Surrogate-model predictions for materials that may not exist (not calculations)

Task: estimate the ML-r2SCAN+rVV10 with HSE06 band edges result for the cubic YZn(110)/orthorhombic BaSi₂O₅(100) contact (remark: this method failed a lab check).
Answer: φ_Bn 0.77 eV